Estimated by a model fitted to DFT

Formula & Space group & System & Functional & Migration barrier [eV] \\
\hline
monoclinic HfO2 & P21/c, no. 14 & migration of the In(Hf)–V(Hf) pair, monoclinic, net charge -5 & estimated HSE & 2.39 \\
cubic SiGe & F-43m, no. 216 & rhenium interstitial migration, ordered zinc-blende, doubly positive & ML-estimated r²SCAN & 1.22 \\
tetragonal TiO2 & I41/amd, no. 141 & migration of the As(O)–V(O) pair, anatase, singly positive & surrogate r²SCAN & 2.19 \\
cubic SiC & F-43m, no. 216 & ruthenium interstitial migration, 3C, net charge 0 & ML-predicted r²SCAN & 2.66 \\